These calculated values have been blurred a little, so none is exact.

If approximate HSE06 hybrid DFT is used for the carbon–hafnium complex (C_Si–Hf_Si) in beta-Si3N4, the resulting association energy for neutral pair from neutral constituents (positive if bound) is 0.57 eV.
Within the approximate r2SCAN (VASP, relaxed) approximation, the ΔΦBn for P_Si at the a-Ti0.33Si0.67/Si contact (plane 5, site 2, 4 Si neighbours, sample 1) takes the value -1.14 eV.
Q: What is the approximate r2SCAN meta-GGA (1+/0) thermodynamic transition level above the valence band edge for the carbon–nitrogen complex (C_O–N_O) in alpha-Al2O3 (R-3c)? A: about 3.25 eV.
This section concerns the vacancy–vacancy complex (Vac_O–Vac_O) in Si2N2O (Cmc21), whose metastable (1+/0) thermodynamic transition level above the valence band edge in approximate r2SCAN meta-GGA is 0.68 eV.
Density functional theory with approximate r2SCAN+rVV10 with HSE06 band edges puts the Ev(film) - Ev(substrate) for I41/amd ScVO4(101) on P21/m HfSe3(001) at about -1.1 eV.
The Ev(film) - Ev(substrate) for a Cu2HgSiSe4 (010) (Pmn21)/CuGaSe2 (101) (I-42d) junction, according to approximate r2SCAN+rVV10 with HSE06 band edges, is about -0.72 eV.
Entry for the carbon–sodium complex (C_Si–Na_i) in α-quartz SiO2 (P3221) (remark: the host may rearrange around C_Si–Na_i(-1); C_Si–Na_i can rearrange into a lower defect; the host may rearrange around Na_i(-1)): approximate PBE0 association energy for C_Si^0 + Na_i^1- -> (C_Si–Na_i)^1- (positive if bound) = about 2.37 eV.
Density functional theory with approximate r2SCAN+rVV10 with HSE06 band edges puts the Ec(film) - Ec(substrate) for a TmNiSb (110) (F-43m)/AlP (110) (F-43m) junction (remark: 4f levels left out) at about -0.25 eV.
Approximate r2SCAN meta-GGA | Mo3V on an a-HfO2 substrate (remark: a learned potential made the glass) | unrelaxed W_sep | about 3.0 J/m^2
Approximate r2SCAN meta-GGA ΔE_seg (bulk Ge → interface) for a substitutional Mg impurity (Ge or Si site) at the Ge-on-Si(111) interface (1.95×10¹⁴ cm⁻²): about 0.12 eV.
The unrelaxed W_sep for crystalline TaC on an a-ZrO2 substrate, with 7 interfacial O atoms per nm² (remark: a learned potential made the glass), according to approximate r2SCAN meta-GGA, is about 2.54 J/m^2.
This section concerns the Ir impurity in Al at T = 850 K, whose GB segregation free energy in approximate r2SCAN meta-GGA is -0.80 eV.
